Predictions of a model fitted to DFT for possibly hypothetical materials:

ML-r²SCAN+rVV10 gives cubic CaS(100) deposited on tetragonal NbP(001) (remark: this method failed a lab check) a work of separation per unit area of 1.66 J m⁻².